K2CsScCl6 in P21/c / ML-r2SCAN meta-GGA / r2SCAN gap without SOC: 4.7 eV